ML-r2SCAN gives a crystalline Zr3MoN4/a-HfO2 stack (remark: a learned potential made the glass) an unrelaxed interfacial separation energy per unit area of 2.35 J/m². ML-r2SCAN predicts that crystalline Hf3YN4 on amorphous HfSiO4 with 2 O/nm² between them (remark: a learned potential made the glass) has an unrelaxed interfacial separation energy per unit area of 2.98 J/m². ML-r2SCAN gives Pb3Co on amorphous ZrO2 (remark: a learned potential made the glass) an unrelaxed interfacial separation energy per unit area of 0.23 J/m². ML-r2SCAN predicts that Rh3Hf on amorphous ZrO2 (remark: a learned potential made the glass) has an unrelaxed interfacial separation energy per unit area of 2.61 J/m². ML-r2SCAN gives an AlLa/a-SiO2 stack (remark: a learned potential made the glass) an unrelaxed interfacial separation energy per unit area of 2.12 J/m². ML-r2SCAN predicts that a largely disordered Be3W/a-Al2O3 stack, interfacial oxygen 7 nm⁻² (remark: a learned potential made the glass) has an unrelaxed interfacial separation energy per unit area of 2.19 J/m². ML-r2SCAN gives a crystalline TiWC2/a-ZrO2 stack (remark: a learned potential made the glass) an unrelaxed interfacial separation energy per unit area of 1.63 J/m². ML-r2SCAN gives a crystalline Nb3Al/a-Al2O3 stack, interfacial oxygen 4.5 nm⁻² (remark: a learned potential made the glass) an unrelaxed interfacial separation energy per unit area of 2.20 J/m². ML-r2SCAN gives a crystalline OsLa/a-Al2O3 stack (remark: a learned potential made the glass) an unrelaxed interfacial separation energy per unit area of 2.93 J/m². ML-r2SCAN gives a Mn/a-ZrO2 stack, interfacial oxygen 4.5 nm⁻² (remark: a learned potential made the glass) an unrelaxed interfacial separation energy per unit area of 3.05 J/m². ML-r2SCAN predicts that a crystalline TiAlN2/a-HfSiO4 stack, interfacial oxygen 2 nm⁻² (remark: a learned potential made the glass) has an unrelaxed interfacial separation energy per unit area of 2.73 J/m². ML-r2SCAN gives a crystalline Hf3YC4/a-ZrO2 stack (remark: a learned potential made the glass) an unrelaxed interfacial separation energy per unit area of 4.18 J/m². ML-r2SCAN predicts that a crystalline Ir3Cu/a-HfO2 stack (remark: a learned potential made the glass) has an unrelaxed interfacial separation energy per unit area of 1.37 J/m². ML-r2SCAN predicts that a crystalline Zr3Mo/a-HfO2 stack (remark: a learned potential made the glass) has an unrelaxed interfacial separation energy per unit area of 3.67 J/m². ML-r2SCAN gives crystalline TaZrC2 on amorphous HfO2 (remark: a learned potential made the glass) an unrelaxed interfacial separation energy per unit area of 1.86 J/m². ML-r2SCAN predicts that a V3Cd/a-HfO2 stack (remark: a learned potential made the glass) has an unrelaxed interfacial separation energy per unit area of 1.57 J/m². ML-r2SCAN gives a ReTl/a-Al2O3 stack (remark: a learned potential made the glass) an unrelaxed interfacial separation energy per unit area of 0.35 J/m². ML-r2SCAN gives HfCr on amorphous HfO2 with 2 O/nm² between them (remark: a learned potential made the glass) an unrelaxed interfacial separation energy per unit area of 3.71 J/m². ML-r2SCAN predicts that a crystalline MoZrC2/a-Al2O3 stack (remark: a learned potential made the glass) has an unrelaxed interfacial separation energy per unit area of 1.31 J/m². ML-r2SCAN predicts that Nb3Rh on amorphous HfO2 with 2 O/nm² between them (remark: a learned potential made the glass) has an unrelaxed interfacial separation energy per unit area of 3.29 J/m². ML-r2SCAN gives a crystalline NbRu/a-HfO2 stack, interfacial oxygen 2 nm⁻² (remark: a learned potential made the glass) an unrelaxed interfacial separation energy per unit area of 3.28 J/m². ML-r2SCAN gives a crystalline CaOsN2/a-ZrO2 stack (remark: a learned potential made the glass) an unrelaxed interfacial separation energy per unit area of 2.48 J/m². ML-r2SCAN predicts that crystalline Cu3Mo on amorphous HfSiO4 (remark: a learned potential made the glass) has an unrelaxed interfacial separation energy per unit area of 1.12 J/m². ML-r2SCAN predicts that a SbZr/a-SiO2 stack (remark: a learned potential made the glass) has an unrelaxed interfacial separation energy per unit area of 0.33 J/m². ML-r2SCAN gives a CdMn/a-HfSiO4 stack (remark: a learned potential made the glass) an unrelaxed interfacial separation energy per unit area of 0.31 J/m². ML-r2SCAN predicts that crystalline Fe on amorphous HfO2 (remark: a learned potential made the glass) has an unrelaxed interfacial separation energy per unit area of 2.09 J/m². ML-r2SCAN predicts that a Bi3Ba/a-HfO2 stack (remark: a learned potential made the glass) has an unrelaxed interfacial separation energy per unit area of 1.40 J/m². ML-r2SCAN gives a Ga3Cu/a-HfO2 stack (remark: a learned potential made the glass) an unrelaxed interfacial separation energy per unit area of 0.77 J/m². ML-r2SCAN gives a crystalline ZrN/a-HfSiO4 stack (remark: a learned potential made the glass) an unrelaxed interfacial separation energy per unit area of 1.52 J/m². ML-r2SCAN predicts that a GaMo/a-HfO2 stack (remark: a learned potential made the glass) has an unrelaxed interfacial separation energy per unit area of 0.96 J/m². ML-r2SCAN predicts that Al3Ba on amorphous Al2O3 (remark: a learned potential made the glass) has an unrelaxed interfacial separation energy per unit area of 1.37 J/m². ML-r2SCAN gives CoNi on amorphous ZrO2 (remark: a learned potential made the glass) an unrelaxed interfacial separation energy per unit area of 1.94 J/m².